Surrogate-model predictions

wurtzite AlN in P63mc, Na_Al-Si_N pair by ML-HSE06 => complex binding energy, Na_Al(-2) + Si_N(-1) → Na_Al–Si_N(-3) -1.05 eV
wurtzite ZnO in P63mc, P on Zn's site next to Sb on Zn's site by ML-HSE06 => reaction energy gain for P_Zn(+1) + Sb_Zn(+1) → P_Zn–Sb_Zn(+2) 0.03 eV